ML-r²SCAN gives a-Ta–Ti–Al–O (14.5 at.% Ta, 10.3 at.% Ti, 7.4 at.% Al and 67.8 at.% O) (remark: a learned potential made the glass) a static dielectric constant of 17.9.

ML-r2SCAN+rVV10 gives a-SiTeS (atomic ratio Si:Te:S = 14:51:35) (remark: a learned potential made the glass) a mass density ρm of 4.14 g/cm3.

ML-r2SCAN+rVV10 predicts that the (102) In3Cd4Be2Na3Te12 surface [I-42m] has an ionization potential (IP) of 5.32 eV.

ML-r²SCAN gives Ba2Er2Zr32AlAs [R-3m] a plasma frequency ωp of 2.01 eV.

ML-r2SCAN+rVV10 with HSE06 band edges predicts that a CrB(010) [Cmcm] contact to Sm2O2Te(103) [I4/mmm] (remark: this method failed a lab check; 4f levels left out) has an Ec − EF at the interface of 0.57 eV.

ML-r²SCAN gives a neutral vacancy on the Ca sublattice in MgCa4Nd [F-43m] (Ca-rich) an E_form of 0.98 eV.

an ML model of a learned potential predicts that a-AlGeAsTe (atomic ratio Al:Ge:As:Te = 7:20:24:49) has a ρ_mass of 5.09 g/cm3.

ML-r2SCAN+rVV10 gives Ca2Ba3As2Te2 [R-3m] a formation energy per atom of -1.70 eV/atom.

ML-r²SCAN gives the (010) Mn3CuO4 surface [Cmmm] a CH3 adsorption energy (r2SCAN) of 0.87 eV.

ML-r²SCAN predicts that the Ti–Zr exchange defect in TiZrLaSr2O8 [C2] (charge: 0) has an energy cost of swapping two nearby atoms of -0.31 eV.

ML-r2SCAN+rVV10 with HSE06 band edges predicts that a Sr antisite on the Te site in Y2SrTe4 [Pnma] (under the most favorable growth conditions for the defect) (remark: further charges may be stable) has an energy of defect formation with the Fermi level at the gap centre of 2.26 eV.

ML-r²SCAN predicts that a neutral vacancy on the Ca sublattice in CaSnAc2O6 [R-3] (Ca-rich) has an E_form of 9.39 eV.